Neural-network predictions for materials that may not exist (not first-principles results):

1. non-crystalline zirconium aluminum magnesium oxide (Al/(Zr+Al+Mg) = 0.09, Mg/(Zr+Al+Mg) = 0.07): ML-r2SCAN with HSE06's shift (remark: a learned potential made the glass; this method failed a lab check) estimated Tauc gap 5.16 eV